Within ML-r2SCAN+rVV10, amorphous La49Y39Al12 oxide (remark: a learned potential made the glass) is found to have a density of 5.54 g/cm³.

Within ML-r2SCAN+rVV10, glassy 64.9WO₃·18.2Nb₂O₅·11.7Ta₂O₅·5.2PbO (remark: a learned potential made the glass) is found to have a density of 5.30 g/cm³.

Within ML-r2SCAN+rVV10, amorphous Ga44Zn33Mg23 oxide (remark: a learned potential made the glass) is found to have a density of 4.81 g/cm³.

glassy 42.9Ta₂O₅·35.7Bi₂O₃·21.4SiO₂ was studied in ML-r2SCAN+rVV10 (remark: a learned potential made the glass), where its density equals 7.59 g/cm³.

Within ML-r2SCAN+rVV10, amorphous Zr57Ga27Zn16 oxide (remark: a learned potential made the glass) is found to have a density of 5.41 g/cm³.

amorphous Te62Si15Ge14Hf9 oxide was studied in ML-r2SCAN+rVV10 (remark: a learned potential made the glass), where its density equals 5.24 g/cm³.

glassy Hf₃₈B₅₅N₇ was studied in ML-DFT-r2SCAN (remark: a learned potential made the glass), where its density equals 10.63 g/cm³.

Within ML-r2SCAN+rVV10, glassy 47.3SiO₂·21.2Al₂O₃·15.8MgO·15.8HfO₂ (remark: a learned potential made the glass) is found to have a density of 3.71 g/cm³.

Within ML-r2SCAN+rVV10, glassy 80.2ZnO·13.2In₂O₃·6.6Ga₂O₃ (remark: a learned potential made the glass) is found to have a density of 5.87 g/cm³.

Within ML-r2SCAN+rVV10, glassy 49ZrO₂·25SrO·20SiO₂·6TiO₂ (remark: a learned potential made the glass) is found to have a density of 4.46 g/cm³.

Within ML-r2SCAN+rVV10, glassy Si₀.₆₇Zr₀.₂₂B₀.₁₁O₀.₇₉₇N₀.₇₆₆ (remark: a learned potential made the glass) is found to have a density of 3.32 g/cm³.

glassy Si₂₂Sb₅₀Se₂₈ was studied in ML-r2SCAN+rVV10 (remark: a learned potential made the glass), where its density equals 4.83 g/cm³.

melt-quenched amorphous Fe₄₄Co₃₉B₁₇ was studied in ML-DFT-r2SCAN (remark: a learned potential made the glass), where its density equals 7.87 g/cm³.

melt-quenched amorphous Ni₄₈W₁₅B₁₈P₁₉ was studied in ML-DFT-r2SCAN (remark: a learned potential made the glass), where its density equals 9.48 g/cm³.

glassy Mg₀.₄₈Ga₀.₄₇Al₀.₀₅O₀.₅₀₄N₀.₅₀₄ was studied in ML-r2SCAN+rVV10 (remark: a learned potential made the glass), where its density equals 4.07 g/cm³.

melt-quenched amorphous Mg₆₈Zr₂₀Ti₁₂ was studied in ML-DFT-r2SCAN (remark: a learned potential made the glass), where its density equals 3.02 g/cm³.

Within ML-r2SCAN+rVV10, amorphous P65Si18Li17 oxide (remark: a learned potential made the glass) is found to have a density of 2.46 g/cm³.

Within ML-r2SCAN+rVV10, glassy 62.3ZrO₂·28.4SiO₂·9.3La₂O₃ (remark: a learned potential made the glass) is found to have a density of 4.89 g/cm³.

amorphous AlPbO<sub>x</sub>N<sub>y</sub> (Al:Pb = 52:48, O:N = 50:50) was studied in ML-r2SCAN+rVV10 (remark: a learned potential made the glass), where its density equals 6.01 g/cm³.

Within ML-DFT-r2SCAN, amorphous Fe87Zr6Al7 (remark: a learned potential made the glass) is found to have a density of 7.27 g/cm³.

Within ML-r2SCAN+rVV10, glassy 48.8Ta₂O₅·13.8La₂O₃·27.6SiO₂·9.8TiO₂ (remark: a learned potential made the glass) is found to have a density of 6.46 g/cm³.

glassy 41.9Bi₂O₃·29.1B₂O₃·29.1TiO₂ was studied in ML-r2SCAN+rVV10 (remark: a learned potential made the glass), where its density equals 6.50 g/cm³.

Within ML-r2SCAN+rVV10, glassy 68TiO₂·32SnO₂ (remark: a learned potential made the glass) is found to have a density of 4.84 g/cm³.

glassy Si₀.₇₅Sr₀.₂₅O₁.₅N₀.₁₆₇ was studied in ML-r2SCAN+rVV10 (remark: a learned potential made the glass), where its density equals 3.00 g/cm³.

Within ML-DFT-r2SCAN, amorphous B56Co27Si17 (remark: a learned potential made the glass) is found to have a density of 5.63 g/cm³.

amorphous C80Ni16B4 oxide was studied in ML-r2SCAN+rVV10 (remark: a learned potential made the glass), where its density equals 2.98 g/cm³.

Within ML-r2SCAN+rVV10, glassy Si₀.₆₆Ba₀.₃₄O₀.₉N₀.₅₀₆ (remark: a learned potential made the glass) is found to have a density of 3.91 g/cm³.

Within ML-r2SCAN+rVV10, amorphous Sb15Ge33Se52 (remark: a learned potential made the glass) is found to have a density of 4.90 g/cm³.

glassy 69.1SnO₂·27.8GeO₂·3.1In₂O₃ was studied in ML-r2SCAN+rVV10 (remark: a learned potential made the glass), where its density equals 6.01 g/cm³.

glassy Ge₁₅Si₁₃Te₆₃Se₉ was studied in ML-r2SCAN+rVV10 (remark: a learned potential made the glass), where its density equals 4.89 g/cm³.

glassy 70.3ZrO₂·21.2Sc₂O₃·8.5TeO₂ was studied in ML-r2SCAN+rVV10 (remark: a learned potential made the glass), where its density equals 5.03 g/cm³.

Within ML-DFT-r2SCAN, melt-quenched amorphous Fe₆₇Co₂₇B₆ (remark: a learned potential made the glass) is found to have a density of 7.86 g/cm³.